Approximate values: calculated results with some random noise added.

Note on the 2D heterostructure Ca(OH)2/Mo0.25W0.75Te2 (remark: this method failed a lab check: barrier for holes): valence band offset ΔE_v (positive if lower in Ca(OH)2) with approximate r2SCAN+rVV10 with HSE06 band edges is about 1.5 eV.
Estimated valence band offset ΔE_v (positive if lower in SnSe2) for the 2D heterostructure SnSe2/ZrNBr (remark: this method failed a lab check: barrier for holes) (approximate r2SCAN+rVV10 with HSE06 band edges): about -0.18 eV.
Within the approximate r2SCAN+rVV10 with HSE06 band edges approximation, the valence band offset ΔE_v (positive if lower in ZrSeS) for the 2D heterostructure ZrSeS/Sb2Te3 (remark: this method failed a lab check: barrier for holes) takes the value about 0.73 eV.
For Cu2WS4 on HfNBr (remark: this method failed a lab check: barrier for holes), we find the approximate r2SCAN+rVV10 with HSE06 band edges valence band offset ΔE_v (positive if lower in Cu2WS4) to be -0.77 eV.
The valence band offset ΔE_v (positive if lower in BN) for the 2D heterostructure BN/MoTeS (remark: this method failed a lab check: barrier for holes), according to approximate r2SCAN+rVV10 with HSE06 band edges, is 0.61 eV.
Here the valence band offset ΔE_v (positive if lower in CdCl2) for CdCl2 on Sb2Te2Se (remark: this method failed a lab check: barrier for holes) is given by approximate r2SCAN+rVV10 with HSE06 band edges as about 3.91 eV.
The valence band offset ΔE_v (positive if lower in GeSe) for the 2D heterostructure GeSe/HgI2 (remark: this method failed a lab check: barrier for holes), according to approximate r2SCAN+rVV10 with HSE06 band edges, is about -2.02 eV.
The entry for the 2D heterostructure PtO2/WSi2N4 (remark: this method failed a lab check: barrier for holes) records the approximate r2SCAN+rVV10 with HSE06 band edges valence band offset ΔE_v (positive if lower in PtO2) as 2.10 eV.
The approximate r2SCAN+rVV10 with HSE06 band edges data give the valence band offset ΔE_v (positive if lower in GaTe) for the 2D heterostructure GaTe/HgI2 (remark: this method failed a lab check: barrier for holes) as -0.77 eV.
Modelling the 2D heterostructure InOBr/CH (remark: this method failed a lab check: barrier for holes) with approximate r2SCAN+rVV10 with HSE06 band edges, one finds that the valence band offset ΔE_v (positive if lower in InOBr) is 2.5 eV.
System: the 2D heterostructure LaOCl/CdCl2 (remark: this method failed a lab check: barrier for holes); functional: approximate r2SCAN+rVV10 with HSE06 band edges; valence band offset ΔE_v (positive if lower in LaOCl): about -0.94 eV.
Approximate r2SCAN+rVV10 with HSE06 band edges predicts the valence band offset ΔE_v (positive if lower in GaSe) for the 2D heterostructure GaSe/BiOI (remark: this method failed a lab check: barrier for holes) to be about -0.64 eV.
Approximate r2SCAN+rVV10 with HSE06 band edges predicts the valence band offset ΔE_v (positive if lower in LaOBr) for the 2D heterostructure LaOBr/BiClTe (remark: this method failed a lab check: barrier for holes) to be 2.0 eV.
In approximate r2SCAN+rVV10 with HSE06 band edges, the valence band offset ΔE_v (positive if lower in In2Se3-tet) associated with the 2D heterostructure In2Se3-tet/MoSi2N4 (remark: this method failed a lab check: barrier for holes) is about -0.41 eV.
System: the 2D heterostructure WTeSe/Mo0.5W0.5Se2 (remark: this method failed a lab check: barrier for holes); functional: approximate r2SCAN+rVV10 with HSE06 band edges; valence band offset ΔE_v (positive if lower in WTeSe): about 0.35 eV.
According to approximate r2SCAN+rVV10 with HSE06 band edges, the valence band offset ΔE_v (positive if lower in BiOBr) for the 2D heterostructure BiOBr/In2Se3-oct (remark: this method failed a lab check: barrier for holes) equals 1.06 eV.
Applied to PtS2 on PtSe2 (remark: this method failed a lab check: barrier for holes), approximate r2SCAN+rVV10 with HSE06 band edges gives the valence band offset ΔE_v (positive if lower in PtS2) as about 1.43 eV.
